Properties predicted by machine learning for known or invented materials

[ML-r2SCAN+U+rVV10 shifted to the HSE06 gap] Tl2HfF6 (Fm-3m): refractive index at 589 nm = 1.70